ScRhIrAs2 (I-4m2, tetragonal); ML-DFT-r2SCAN; spectral reflectance R(λ) at 650 nm: 52.0 %
SmMn(TeO3)2Cl (P-1, triclinic); ML-r2SCAN+U and HSE06; total IR intensity: 6645 km/mol
ScMnAs4 (F-43m); ML-DFT-r2SCAN; interband ε_2 at 0.75 eV: 34.5
Ir2HfGe (Cmcm, orthorhombic); ML-DFT-r2SCAN; bulk modulus divided by modulus of rigidity: 2.93
KNaGeF6 (Pnma, orthorhombic); ML-DFT-r2SCAN; mean longitudinal optical phonon energy: 38.1 meV
CuNaH6 (P-1, triclinic), at a temperature of 300 K; ML-DFT-r2SCAN; thermal diffusivity due to phonons: 0.97 mm²/s
BeZnTe2 (Pna21, orthorhombic), at a temperature of 300 K; ML-r2SCAN+rVV10; heat-capacity-weighted relative anharmonic linewidth (% of phonon frequency): 0.52
MgPt5B2 (I4/mmm, tetragonal); ML-DFT-r2SCAN; ⟨ε_2^inter⟩ (800–2500 nm): 33.0